formula & space group & theory & minimum unscreened ħω_p over polarizations [eV] \\
\hline
Bi₅TiSr₃ & P6₃/mcm, no. 193 & ML-r²SCAN+rVV10 & 1.60 \\
Sc₄AsS₃ & Cmmm, no. 65 & ML-r2SCAN & 4.73 \\
NiPd₄Ba & P6/mmm, no. 191 & ML-r2SCAN & 2.72 \\
Se₄AsS₇ & P2/c, no. 13 & ML-r²SCAN+rVV10 & 0.47 \\
RuFeSi & Cmcm, no. 63 & ML-r2SCAN & 3.51 \\
VMn₃ & Cmmm, no. 65 & ML-r2SCAN & 3.88 \\
V₃NiSc₄ & Pmm2, no. 25 & ML-r2SCAN & 1.37 \\
Co₃Mn & Immm, no. 71 & ML-r2SCAN & 6.03 \\